formula & space group & theory & result \\
\hline
DyY14TaCd14O39 & #33 & ML-r2SCAN, quasi-harmonic to first order & mean linear thermal expansion coefficient at 300 K from r2SCAN 6.6 ppm/°C \\
Y5GeS4 & #63 & ML-DFT-r2SCAN & average linear thermal expansivity at T = 300 K 11.3 ppm/°C \\
ordered InSb0.125P0.875 & #216 & ML-DFT-r2SCAN & average linear thermal expansivity at T = 300 K 5.1 ppm/°C \\
BaTl2As2 & #58 & ML-DFT-r2SCAN & average linear thermal expansivity at T = 300 K 16.8 ppm/°C \\
Sr3Sc2O6 & #26 & ML-r2SCAN, quasi-harmonic to first order & mean linear thermal expansion coefficient at 300 K from r2SCAN 10.9 ppm/°C \\
Ce2Ag2Au & Cmcm & ML-r2SCAN, quasi-harmonic to first order & mean linear thermal expansion coefficient at 300 K from r2SCAN 15.0 ppm/°C \\
HgIn2SnP4 & I-42m & ML-r2SCAN+rVV10, quasi-harmonic to first order & mean linear thermal expansion coefficient at 300 K from r2SCAN 4.7 ppm/°C \\
HfZrAs & Ibam & ML-r2SCAN, quasi-harmonic to first order & mean linear thermal expansion coefficient at 300 K from r2SCAN 7.8 ppm/°C \\